# ML estimates for real and hypothetical materials (not calculations)

Within an ML model of a dielectric-dependent hybrid + spin-orbit coupling, the interface of CaSnO$_{3}$ with Y$_{0.5}$Bi$_{0.5}$Al$_{0.25}$Sc$_{0.75}$O$_{3}$, coherently strained to (001)-oriented GdScO$_{3}$ (remark: this method failed a lab check) is found to have a conduction band lineup (Y$_{0.5}$Bi$_{0.5}$Al$_{0.25}$Sc$_{0.75}$O$_{3}$ measured from CaSnO$_{3}$) of 1.01 eV. Within an ML model of a dielectric-dependent hybrid + spin-orbit coupling, the interface of SrZr$_{x}$Sn$_{1-x}$O$_{3}$ (x = 0.5) with KNbO$_{3}$, coherently strained to (001)-oriented LaScO$_{3}$ (remark: this method failed a lab check) is found to have a conduction band lineup (KNbO$_{3}$ measured from SrZr$_{0.5}$Sn$_{0.5}$O$_{3}$) of -3.17 eV.